# A fitted model's guesses for known or invented materials (not calculations)

InSrBa₃ [C2/m, monoclinic]
functional: ML-r²SCAN
rms Fermi velocity: 2.37 ×10⁵ m/s

MgCo₃Zr₂ [P-43m, cubic]
functional: ML-r²SCAN
rms Fermi velocity: 3.04 ×10⁵ m/s

MgRu₂Si [Cmcm, orthorhombic]
functional: ML-r²SCAN
rms Fermi velocity: 4.70 ×10⁵ m/s

SbC₂O₆ [I-42d, tetragonal]
functional: ML-r²SCAN
rms Fermi velocity: 2.96 ×10⁵ m/s

SnAgCa [P6₃mc, hexagonal]
functional: ML-r²SCAN
rms Fermi velocity: 5.53 ×10⁵ m/s

MnZn6Ga [Amm2]
functional: ML-r²SCAN
rms Fermi velocity: 6.53 ×10⁵ m/s

Mg₃Au₅ [P4/mmm, tetragonal]
functional: ML-r²SCAN
rms Fermi velocity: 11.5 ×10⁵ m/s

Ag₆La₂Sb₃ [P-62m, hexagonal]
functional: ML-r²SCAN
rms Fermi velocity: 4.14 ×10⁵ m/s

Ga₂Ni₂₈SbTeMo₂Au₂ [P-42m, tetragonal]
functional: ML-r²SCAN
rms Fermi velocity: 1.83 ×10⁵ m/s

AlRhY₄ [F-43m, cubic]
functional: ML-r²SCAN
rms Fermi velocity: 1.55 ×10⁵ m/s

Co₇Y₆ [P1, triclinic]
functional: ML-r²SCAN
rms Fermi velocity: 1.44 ×10⁵ m/s

Sr₂TiB₁₀IrRu₂ [Pbam, orthorhombic]
functional: ML-r²SCAN
rms Fermi velocity: 3.43 ×10⁵ m/s